Values estimated by a neural network.

Calculations on the Ta2O5(100)/Li2Te(110) heterojunction, lattice match 2 with ML-r2SCAN+rVV10 with HSE06 band edges yield a valence band offset (film relative to the substrate) of -3.4 eV. Calculations on Zr50Si29N21 glass (density 2.343 g/cm³) with ML-r2SCAN+rVV10 (remark: a learned potential made the glass) yield a formation energy of -1.0 eV atom⁻¹. Calculations on Al2O3-ZnO-SnO2 glass (28.8 mol% SnO2 and 27.3 mol% ZnO, balance Al2O3) with ML-r2SCAN+rVV10 (remark: a learned potential made the glass) yield a mass density (ρ) of 4.5 g/cm³. With ML-r2SCAN with HSE06 band edges, we obtain for a TiOs contact on c-BN(110) (remark: this method failed a lab check) a Schottky barrier height for electrons of 3.1 eV. With ML-r²SCAN, we obtain for Hf0.52Y0.48O1.13N0.42 glass (remark: a learned potential made the glass) a static dielectric constant of 21. Calculations on MnCo2NiGa4 (P3m1) with ML-r²SCAN yield a free-carrier plasma frequency of 4.5 eV. With ML-r2SCAN and r2SCAN+rVV10, we obtain for WTe2 (P-6m2) a static dielectric constant κ of 14. With ML-r2SCAN+U and HSE06, we obtain for MgInVO4 (P4122) a static dielectric constant κ of 10. Calculations on tetragonal Co3B(PO4)4 (I-4) with ML-r2SCAN+U yield a me* of 24 mₑ. Calculations on trigonal LiMnAlF6 (P-31c) with ML-HSE yield an estimated band-gap energy of 6.7 eV. Calculations on a dilute Ba solute in Zr (Im-3m) with ML-r²SCAN yield an E_sol relative to the pure solute element of 2.2 eV. Calculations on the point defect P(S) in monoclinic Mg2HgZn2S5 (C2) with an ML model of the study of a defect (r2SCAN+rVV10, against HSE06's band edges, with one trapped carrier's self-interaction removed) (remark: further charges may be stable) yield an E_f(defect) at EF = (EV + EC)/2 for the most favorable chemical potentials of 1.9 eV. Calculations on Te54Sb39P7 glass with ML-r2SCAN+rVV10 (remark: a learned potential made the glass) yield a formation energy of 0.0 eV atom⁻¹. Calculations on the amorphous ZrO2–crystalline HfNbN2 interface with ML-r²SCAN (remark: a learned potential made the glass) yield a work of adhesion Wad for rigid separation of 1.8 J/m². With ML-RPBE, we obtain for the (310) surface of tetragonal TiNb3 (I41/amd) a RPBE adsorption energy of H of -0.9 eV. Calculations on PdPt3In (Pnma) with ML-r²SCAN yield a shear elastic modulus of 55 GPa. With ML-r2SCAN+D4, we obtain for triclinic Sb2Te2Se (P-1) a formation enthalpy of -0.1 eV atom⁻¹. With ML-r²SCAN, we obtain for Br in Ni at 550 K a grain-boundary segregation free energy ΔG_seg of -1.3 eV. Calculations on Ge46As26Se14Te14 glass with ML-r2SCAN+rVV10 (remark: a learned potential made the glass) yield a mass density (ρ) of 5.1 g/cm³. With ML-r²SCAN, we obtain for rhombohedral La2MnWO6 (R3) a formation enthalpy of -2.9 eV atom⁻¹. With ML-r2SCAN+rVV10, we obtain for Al2O3-SnO2-In2O3 glass (32.4 mol% Al2O3 and 11.5 mol% In2O3, balance SnO2) (remark: a learned potential made the glass) a mass density (ρ) of 5.4 g/cm³. With ML-r²SCAN, we obtain for LaY2Fe9 (P212121) an estimated band-gap energy of 0.0 eV. With an ML model of the study of a defect (r2SCAN+rVV10, against HSE06's band edges), we obtain for the point defect P(N) in rhombohedral Th3AsN3 (R3m) (remark: further charges may be stable) an E_f(defect) at EF = (EV + EC)/2 for the most favorable chemical potentials of 1.8 eV. Calculations on the Cd0.4375Zn0.5625Se/In0.4375Al0.125Ga0.4375As interface, coherently strained to (001)-oriented AlAs0.6Sb0.4 with ML-HSE06+SOC (remark: this method failed a lab check) yield a valence band offset (first layer relative to the second layer) of -0.8 eV.